Machine-learning estimates, not calculations

## zinc-blende CdTe (F-43m), phosphorus atom occupying a tellurium site paired with substitutional tin on the cadmium sublattice
estimated HSE06 results
remark: shallow levels aren't counted
(+1/-1) level measured from the valence band maximum: 1.2 eV

## wurtzite AlN, 1NN complex of substitutional Be on the Al site with the N_i defect
surrogate HSE06 results
E_B (neutral): 2.89 eV

## α-SnO (P4/nmm), Re substituting for Sn paired with an extra H atom between lattice sites at nearest-neighbour distance
surrogate HSE06 results
remark: shallow levels aren't counted
+3/+2 thermodynamic level (from VBM): 0.01 eV

## ZrSiO4 (I41/amd), nearest-neighbour pair of O occupying one Si site and In occupying one Si site
ML-HSE06 results
equilibrium binding energy at mid-gap: 0.46 eV